Formula	Symmetry	Theory	Estimated min. direct gap (incl. SOC) [eV]
CaLiSb	Pnma	ML-HSE06	1.06
Br9Cd2Cs3Sn	P21/c	ML-r²SCAN+rVV10	2.47